# Neural-network predictions for possibly hypothetical materials (not simulated directly)

1. LiFeBe2Sb2 (space group P-3m1, #164), (0001)-oriented surface: ML-RPBE DFT (RPBE) adsorption energy for S* -0.58 eV
2. pseudobrookite-type Ga2TiO5, (011)-oriented surface: an ML model of the study of adsorption in HSE06+D4 (starting from r2SCAN's structures) E_ads(H) from HSE06+D4 0.02 eV
3. Rb3U4O12 (space group R-3m), (10-11) surface: ML-BEEF-vdW, on RPBE's structures energy of adsorption Ead of oxygen at the BEEF-vdW level 0.78 eV
4. Pd2FeGa (space group I4/mmm), (100) surface: ML-r²SCAN Ead of O using r²SCAN -0.32 eV